# A fitted model's guesses for known or invented materials

We ran ML-r2SCAN+rVV10 on orthorhombic SnCdMn2CaSb4P2 (Pnma) and found that its mean electron effective mass is 0.56 m_e.

We ran ML-r2SCAN+rVV10 on BaYAuSe3 (Fmm2) and found that its mean electron effective mass is 0.55 m_e.

We ran ML-DFT (r2SCAN) on Ca2ZrO2S2 (I4/mmm) and found that its mean electron effective mass is 0.63 m_e.

We ran ML-DFT (r2SCAN) on rhombohedral TiAsP3O12 (R3c) and found that its mean electron effective mass is 5.3 m_e.